Estimates, from a fitted model

Moreover, Sr3MgV2O9 has an ML-estimated Debye temperature θ_D of 515 K.
Moreover, P213 SiPt0.6Rh0.48 has an ML-estimated Debye temperature θ_D of 249 K.
Moreover, Er11Si9Pd4 has an ML-estimated Debye temperature θ_D of 405 K.
Moreover, HoOs2 has an ML-estimated Debye temperature θ_D of 268 K.
Moreover, Ba2FeBiSe5 has an ML-estimated Debye temperature θ_D of 179 K.
Moreover, Y0.25Tb0.75 has an ML-estimated Debye temperature θ_D of 151 K.
Moreover, BaCo2Sb2 has an ML-estimated Debye temperature θ_D of 269 K.
Moreover, BaMnSi3 has an ML-estimated Debye temperature θ_D of 326 K.
Moreover, CaTiS3 has an ML-estimated Debye temperature θ_D of 470 K.